ML estimates for possibly hypothetical materials (not simulated directly)

SrBiO2F [Cmcm, no. 63] (calculated at 300 K) was studied in ML-r2SCAN, where its lattice thermal conductivity at a grain size of 100 nm equals 2.64 W/m-K.

Pt3Sn(111) on Ta2C(0001) was studied in ML-r2SCAN+rVV10 (remark: this method failed a lab check), where its metal–substrate work of adhesion Wa (not exceeding 2σ_metal) equals 3.34 J m⁻².

Within ML-r2SCAN, Ba3Si2O7 [R-3c, no. 167] is found to have a spacing of the two lowest CBs of 0.39 eV.

Hf3Al12PdRh2 [P-3m1, no. 164] was studied in ML-r2SCAN, where its largest intraband plasma frequency equals 3.78 eV.

Within ML-r2SCAN, Pt2IrMg8 [Cmmm] is found to have a cohesion energy calculated with SO coupling of 3.27 eV atom⁻¹.

Within ML-r2SCAN, KNbO2F2 [P21/m, no. 11] is found to have an intensity of the strongest IR band of 1652 km/mol.

GaAlCrF6 [I212121, no. 24] was studied in ML-r2SCAN+U, where its sound velocity vT (shear mode) equals 2.16 km s⁻¹.

Within ML-r2SCAN, La3In [Cmcm, no. 63] is found to have a bulk modulus −V(∂P/∂V) of 33 GPa.

Within ML-r2SCAN, Ce6MgIr3Ru4 [P31m, no. 157] is found to have a density of 10.5 g/cm3.

Within ML-r2SCAN, Au3InP7 [P21/m, no. 11] is found to have an estimated band-gap deformation potential dE_g/d ln V of 0.07 eV.

Within ML-r2SCAN, TiRu2Zn [P4/mmm] is found to have a root-mean-square Fermi velocity of 4.20 ×10⁵ m/s.

Within ML-r2SCAN, Li2In3SbO8 [R-3m, no. 166] (calculated at 300 K) is found to have a coherences' conductivity κC as a percentage of total lattice thermal conductivity of 3.6.